Machine-learning estimates, not calculations

monoclinic HfO2 (P21/c), P on Hf's site next to a vacancy of O by ML-predicted HSE (remark: shallow levels aren't counted) → charge-state transition level (2-/3-) referenced to the VBM 5.04 eV
diamond cubic Si (Fd-3m), interstitial Fe next to interstitial Mn by ML-HSE → binding energy (Fe_i• + Mn_i• ⇌ (Fe_i-Mn_i)••, energy released on pairing) 0.24 eV
C (Fd-3m), Al on C's site next to interstitial F by ML-estimated HSE → binding energy (Al_C• + F_i′ ⇌ (Al_C-F_i)×, energy released on pairing) 2.94 eV
4H-silicon carbide, complex of Si-site Se and Si-site P (Se_Si–P_Si) by ML-predicted HSE → binding energy (P_Si• + Se_Si× + e⁻ ⇌ (P_Si-Se_Si)×, energy released on pairing) 0.47 eV
wurtzite beryllium oxide (#186), complex of O-site N and Be-site Mg (N_O–Mg_Be) by estimated HSE → binding energy (Mg_Be• + N_O•• ⇌ (Mg_Be-N_O)•••, energy released on pairing) 0.92 eV
corundum (alumina), complex of a F interstitial and Al-site Ge (F_i–Ge_Al) by ML-estimated HSE → binding energy (Fermi energy at the conduction band edge, energy released on pairing) -0.55 eV
anatase (titanium dioxide), complex of Ti-site Nb and Ti-site Fe (Nb_Ti–Fe_Ti) by surrogate HSE (remark: shallow levels aren't counted) → charge-state transition level (3+/2+) referenced to the VBM 0.5 eV
wurtzite GaN (P63mc), Cd on Ga's site next to W on Ga's site by ML-estimated HSE → binding energy (Cd_Ga′ + W_Ga• ⇌ (Cd_Ga-W_Ga)×, energy released on pairing) 0.64 eV